{"compound": "Rb3La3Po2Se4", "space_group": "C2/m", "system": "neutral Se vacancy", "method": "ML-DFT-r2SCAN", "change of the net moment by a vacancy [μB]": 0.009}
{"compound": "Zn3SbN", "space_group": "Pm-3m", "system": "V_N^0", "method": "ML-DFT-r2SCAN", "change of the net moment by a vacancy [μB]": -0.007}
{"compound": "ScAsS", "space_group": "P4/nmm", "system": "V_S^0", "method": "ML-DFT-r2SCAN", "change of the net moment by a vacancy [μB]": 0.001}
{"compound": "La2MgO2Se2", "space_group": "P42/nmc", "system": "V_O^0", "method": "ML-DFT-r2SCAN", "change of the net moment by a vacancy [μB]": 0.007}
{"compound": "HfGa2Pa2", "space_group": "P4/nmm", "system": "neutral Hf vacancy", "method": "ML-DFT-r2SCAN", "change of the net moment by a vacancy [μB]": 0.009}
{"compound": "Si3SbAsSe4", "space_group": "Pmn21", "system": "V_As^0", "method": "ML-r²SCAN+rVV10", "change of the net moment by a vacancy [μB]": 0.889}
{"compound": "SnCd2HfO6", "space_group": "P21/c", "system": "V_O^0", "method": "ML-DFT-r2SCAN", "change of the net moment by a vacancy [μB]": -0.001}
{"compound": "ZnNi3Fe8O16", "space_group": "P-4m2", "system": "V_O^0", "method": "ML-r²SCAN+U", "change of the net moment by a vacancy [μB]": -0.114}
{"compound": "Ba2Sb2P2S9", "space_group": "P21/c", "system": "V_Ba^0", "method": "ML-DFT-r2SCAN", "change of the net moment by a vacancy [μB]": 0.007}
{"compound": "Sb2InN3", "space_group": "P-3m1", "system": "V_N^0", "method": "ML-DFT-r2SCAN", "change of the net moment by a vacancy [μB]": 0.003}
{"compound": "MgY2O4", "space_group": "Imma", "system": "V_O^0", "method": "ML-r²SCAN+U", "change of the net moment by a vacancy [μB]": 0.001}
{"compound": "K6Ba4LaCu2BiTe8", "space_group": "I4/m", "system": "V_Te^0", "method": "ML-r²SCAN+rVV10", "change of the net moment by a vacancy [μB]": 0.003}
{"compound": "Zn2MoO4", "space_group": "C2", "system": "neutral O vacancy", "method": "ML-r²SCAN+rVV10", "change of the net moment by a vacancy [μB]": 0.018}
{"compound": "La2Ge", "space_group": "P63/mmc", "system": "neutral Ge vacancy", "method": "ML-DFT-r2SCAN", "change of the net moment by a vacancy [μB]": 0.012}
{"compound": "PdCu2Be6", "space_group": "Imma", "system": "V_Be^0", "method": "ML-r²SCAN+rVV10", "change of the net moment by a vacancy [μB]": 0.002}
{"compound": "AsGaO2", "space_group": "R-3m", "system": "V_O^0", "method": "ML-DFT-r2SCAN", "change of the net moment by a vacancy [μB]": 0.000}